Machine-learning estimates, not calculations

WC-type MoP(10-10) deposited on cubic SrS(100)
functional: estimated r2SCAN+rVV10
remark: this method failed a lab check: work of separation
work of separation: 0.7 J/m²

cubic HfRu(111) deposited on fcc Al(110)
functional: estimated r2SCAN+rVV10
work of separation: 4.7 J/m²

hexagonal Ti(10-11) deposited on orthorhombic BaTiO3(100)
functional: estimated r2SCAN+rVV10
remark: this method failed a lab check: work of separation
work of separation: 3.5 J/m²

Au(001)/orthorhombic perovskite-structured YAlO3(001) interface
functional: estimated r2SCAN+rVV10
remark: this method failed a lab check: a work of adhesion's change between two substrates
work of separation: 1 J/m²

TiAl(101)/SiC(110) (zinc blende type) interface
functional: estimated r2SCAN+rVV10
remark: this method failed its lab check
work of separation: 3.5 J/m²

Pt3Sn(111) on NbN(110) (rock salt structure)
functional: estimated r2SCAN+rVV10
remark: this method has passed no lab check, and failed one on pairs that react
work of separation: 3.3 J/m²

Pm-3m LiTl(110) on F-43m ZrCoBi(100)
functional: estimated r2SCAN+rVV10
remark: this method failed a lab check: work of separation
work of separation: 1.5 J/m²

hexagonal TaB2(10-11) deposited on trigonal Ti2O(01-11)
functional: estimated r2SCAN+rVV10
work of separation: 3.3 J/m²

cubic BaS(100) deposited on monoclinic Cu2SnS3(010)
functional: estimated r2SCAN+rVV10
work of separation: 0.6 J/m²

Fm-3m CaS(100) on Pnma LaCrO3(100)
functional: estimated r2SCAN+rVV10
work of separation: 0.9 J/m²

P63/mmc Os(0001) on I4/mcm Ni2B(101)
functional: estimated r2SCAN+rVV10
work of separation: 5.2 J/m²

fcc Cu(111) deposited on rhombohedral ZnTiO3(0001)
functional: estimated r2SCAN+rVV10
remark: this method failed a lab check: work of separation
work of separation: 1.1 J/m²